{"formula": "Mn3Ga3Fe3GeBi6O22", "sg": "R3", "xc": "ML-r²SCAN+U", "effective hole mass parallel to the ab plane [m₀]": 9.6}